Q: What does ML-DFT (r2SCAN) give for orthorhombic Na₃LiPu₂O₆ [Pnnm, no. 58]?
A: The hole mass is 10.5 m_e.

Task: estimate the ML-DFT (r2SCAN) result for trigonal GaAgZnF₆ [P3̄1c, no. 163].
Answer: hole mass 5.8 m_e

Task: estimate the ML-DFT (r2SCAN) result for monoclinic ZnAg₄C₄O₄ [C2/c, no. 15].
Answer: hole mass 1.10 m_e

Q: What does ML-HSE06 with spin-orbit coupling where it matters, averaged at 300 K, over all directions give for hexagonal gallium(III) sulfide [P6₃mc, no. 186] (carriers: both)?
A: The mean hole mass in HSE06 is 1.36 mₑ.

Task: estimate the ML-DFT (r2SCAN) result for AgGaSeS [Cc].
Answer: hole mass 0.72 m_e

Task: estimate the ML-r²SCAN+U result for Mo2Hf4O7(PO4)4 [P-1].
Answer: hole mass 19.5 m_e

Task: estimate the ML-DFT (r2SCAN) result for tetragonal Gd₃Al₂V₆GaO₂₄ [I4̄m2, no. 119].
Answer: hole mass 8.7 m_e

Task: estimate the ML-r²SCAN+rVV10 result for monoclinic SiNiIn₂O₆ [P2₁/m, no. 11].
Answer: hole mass 5.5 m_e

Task: estimate the ML-r²SCAN+U result for Sr2YPuO6 [C2/m].
Answer: hole mass 8.5 m_e

Q: What does ML-r²SCAN+U+rVV10 give for orthorhombic HfCuO₃ [Pnma, no. 62]?
A: The mean hole mass is 4.9 mₑ.

Task: estimate the ML-r²SCAN+rVV10 result for triclinic C₆H₈Cu₂I₂Se₂ [P1̄, no. 2].
Answer: hole mass 3.7 m_e

Task: estimate the ML-DFT (r2SCAN) result for monoclinic Ca₃MnAgAu₃O₉ [P2₁/c, no. 14].
Answer: hole mass 2.71 m_e

Q: What does ML-r²SCAN+rVV10, averaged at 300 K give for Ta2Ga6Sn3S7 [Pm]?
A: The mean hole mass is 0.46 mₑ.

Q: What does ML-r²SCAN+rVV10 give for monoclinic MgZnBe₂Te₄ [P2₁, no. 4]?
A: The hole mass is 0.59 m_e.

Q: What does ML-r²SCAN+U give for cubic MnTi₄GeO₁₂ [P4₃32, no. 212]?
A: The hole mass is 7.6 m_e.

Q: What does ML-DFT (r2SCAN) give for trigonal CoPd₂F₉ [P3̄, no. 147]?
A: The hole mass is 2.06 m_e.